Machine-learning estimates for known or invented materials (not calculations).

Compound  Space group  System  Functional  Result
Ge2Pb2Se3S  P-43m  S migration by the interstitial mechanism, path: the easiest  ML-r²SCAN on a learned potential's paths  migration energy ΔEm 0.50 eV
Sn2Ni6TiGe2  P-43m  -  ML-r²SCAN, quasi-harmonic to first order  αV/3 at room temperature (r2SCAN) 14.3 ×10⁻⁶ K⁻¹